Learned estimates of DFT results for known or invented materials

compound & symmetry & case & functional & remark & result \\
\hline
non-crystalline As$_{0.45}$S$_{0.55}$ & - & - & ML-r2SCAN+D3 & a learned potential made the glass & formation energy -0.05 eV/atom \\
orthorhombic Nd$_3$Ni$_2$Al$_2$Ge$_5$ & Cmmm & (151) facet & ML-RPBE & - & adsorption energy of H by RPBE -0.32 eV \\
rhombohedral YF (yttrium monofluoride) & R-3m & - & ML-HSE06 & - & predicted band gap 0.00 eV \\
hexagonal BeTlB$_3$H$_{12}$ & P6$_3$mc & - & ML-HSE06 & - & electronic permittivity 2.65 \\
orthorhombic Y$_6$Rh$_5$Pd & Cmmm & (110) facet & ML-r2SCAN & - & work function 3.19 eV \\
Mn2Ru6N & P-3m1 & - & ML-r2SCAN & - & predicted band gap 0.00 eV \\
Ag alloyed with Hg (T = 450 K) & - & - & ML-r2SCAN & - & free energy of segregation to grain boundaries -0.15 eV \\
Cd$_{0.875}$Mg$_{0.125}$Te/CdTe heterostructure, strained to CdTe (110) & - & - & ML-HSE06 + spin-orbit coupling & this method failed a lab check & hole barrier from the first layer into the second -0.08 eV \\
cubic Rb$_2$KSbF$_6$ & Fm-3m & - & ML-r2SCAN & - & hole mass 4.1 m_e \\
monoclinic CuTb₂B₈O₁₆ & P2₁/c & - & ML-r2SCAN+U & 4f levels left out & predicted band gap 2.70 eV \\
cubic Ta$_2$Sn$_3$Se$_8$ & F-43m & point defect $\mathrm{Ti_{Ta}}$, growth conditions most conducive to defect formation & ML-r2SCAN with HSE06 band edges & further charges may be stable & formation energy with Fermi level in mid gap -0.07 eV \\
Ni16Ag3Be3As7 & R3m & - & ML-r2SCAN & - & formation energy -0.22 eV per atom \\